Estimates for ideal, clean interfaces

With ML-r2SCAN+rVV10, we obtain for NiAl(110) deposited on Mo-terminated A15-type Mo₃Si(110) (remark: this method has passed no lab check, and failed one on pairs that react) an interfacial cleavage energy of 4.17 J/m2. With ML-r2SCAN+rVV10, we obtain for tetragonal TiAlN₂(001) [rock salt (100)]/orthorhombic GeSe(100) (remark: this method failed a lab check: work of separation) a work of separation (WoS) of 1.33 J/m2. With ML-r2SCAN+rVV10, we obtain for C15 LuIr₂(110)/orthorhombic NbB(001) a work of separation (WoS) of 4.74 J/m2. With ML-r2SCAN+rVV10, we obtain for monoclinic BiScO₃(010)/perovskite LaLuO₃(001) a work of separation (WoS) of 2.65 J/m2.